Calculated results with some random noise added

A nearest-neighbor pair of Ta on the Zr site and Sr in place of one Zr atom in monoclinic ZrO2 [P21/c] was studied in approximate HSE06, where its binding energy with the Fermi level at mid-gap equals 0.49 eV.
Cu interstitial carrying total charge +1 in HfO2 (polar orthorhombic) was studied in approximate r2SCAN, where its long-range migration barrier (along [0 0 1]) equals 0.83 eV.
Within approximate r2SCAN, interstitially diffusing Pd carrying total charge +2 in anatase TiO2 is found to have a migration barrier (in all three dimensions) of 1.65 eV.
The S_N substitutional defect in the first coordination shell of an interstitial F atom in wurtzite GaN [P63mc] was studied in approximate HSE06 (remark: the host may rearrange around S_N–F_i(+2)), where its ε(+2/0) above the valence band maximum equals 1.07 eV.
Ga on Mg's site next to Na on Mg's site in periclase (MgO) was studied in approximate HSE06, where its charge-neutral pair binding energy equals 6.08 eV.
A complex of Ta on the Hf site and the Hf vacancy in HfZrO4 [Pc] (an ordered alloy) was studied in approximate HSE06, where its -1/-3 ionization level above the VBM equals 1.67 eV.
Al on Ga's site next to Zn on Ga's site in β-Ga2O3 was studied in approximate HSE06, where its +1/0 level, VBM-referenced equals 0.19 eV.
Within approximate HSE06, the nearest-neighbour configuration of Ga at a site normally held by Al and La at a site normally held by Al in α-Al2O3 is found to have a transition level above valence band (+2/+1) of 0.38 eV.
An extra Na atom between lattice sites directly beside Pt at a site normally held by Si in silicon was studied in approximate HSE06, where its stabilization energy of the pair in Pt_Si(-1) + Na_i(+1) + e⁻ → Pt_Si–Na_i(-1) equals 1.26 eV.
Within approximate HSE06, a Be atom occupying an Al site next to O substituting for As in zinc-blende AlAs [F-43m] (remark: the host may rearrange around Be_Al–O_As(-2); at or just beyond a band edge in HSE06) is found to have a 0/-2 thermodynamic level below the CBM of 0.16 eV.
Substitutional Si on the Ga site as a nearest neighbour of a vacancy left by a missing Ga atom in zinc-blende GaAs was studied in approximate HSE06 (remark: v_Ga can rearrange into a lower defect), where its neutral-state association energy equals 1.54 eV.
A defect pair of vanadium incorporated on the silicon sublattice and a fluorine interstitial in 4H-CSi was studied in approximate HSE06, where its association energy (positive = bound) for Fermi level at the conduction band minimum equals 0.11 eV.
The Pd_Mo-V_Mo pair in Mo [Im-3m] (bcc) was studied in approximate r2SCAN, where its migration barrier (in all three dimensions) equals 1.39 eV.
Within approximate HSE06, Mg replacing a Ga atom next to O in place of one P atom in zinc-blende GaP [F-43m] is found to have an equilibrium binding energy at the conduction band's bottom of 0.95 eV.
Within approximate HSE06, the C_S-H_i complex in bulk 2H-MoS2 is found to have a complex binding energy, C_S(-1) + H_i(0) → C_S–H_i(-1) of 3.54 eV.
A vacant Si site next to Ge on the Si sublattice in α-quartz SiO2 was studied in approximate HSE06 (remark: Ge_Si–v_Si(-1) may not be converged; Ge_Si–v_Si(-2) can rearrange into a lower defect; Ge_Si–v_Si(-2) may not be converged; Ge_Si–v_Si can rearrange into a lower defect), where its -1/-2 transition level relative to the CBM (downward) equals 2.65 eV.